Machine-learning estimates, not calculations

| crystal | method | remark | separation work [J m-2] |
|---|---|---|---|
| ZrB12(110) (Fm-3m) on a W(110) (Im-3m) substrate | ML-estimated r²SCAN+rVV10 | - | 5.5 |
| Ni(100) (Fm-3m) on a ZnSnSb2(110) (I-42d) substrate | ML-estimated r²SCAN+rVV10 | this method failed a lab check: work of separation | 2.5 |
| Cu3Au(111) (Pm-3m) on a Mg2Si(111) (Fm-3m) substrate | ML-estimated r²SCAN+rVV10 | this method failed a lab check: work of separation | 1.6 |
| Cr5B3(001) (I4/mcm) on a Bi2Ir2O7(100) (Fd-3m) substrate | ML-estimated r²SCAN+rVV10 | - | 4.1 |
| ScNi2(111) (Fd-3m) on a Ca2PI(0001) (R-3m) substrate | ML-estimated r²SCAN+rVV10 | this method failed a lab check: work of separation | 0.6 |
| FePt(001) (P4/mmm) on a Cu3NbS4(100) (P-43m) substrate | ML-estimated r²SCAN+rVV10 | this method failed a lab check: work of separation | 2.4 |
| Pna21 BiInO3(110) on P-4m2 AlInAs2(001) [zincblende (100)] | ML-estimated r²SCAN+rVV10 | - | 1.1 |
| Pt3Ge2(001) (Pnma) on a ZrS2(0001) (P-3m1) substrate | ML-estimated r²SCAN+rVV10 | this method failed a lab check: work of separation | 0.4 |
| Pna21 ZnSiN2(100) on P4/nmm LaCuOSe(101) | ML-estimated r²SCAN+rVV10 | - | 1.5 |
| BaNbO3(100) (Pm-3m) on a SrMg(100) (Pm-3m) substrate | ML-estimated r²SCAN+rVV10 | - | 2.3 |
| Tc(10-11) (P6_3/mmc) on a PtAl(110) (P2_13) substrate | ML-estimated r²SCAN+rVV10 | - | 4.1 |
| SmSF(001) (P4/nmm) on a SrAl4O7(110) (C2/c) substrate | ML-estimated r²SCAN+rVV10 | - | 1.1 |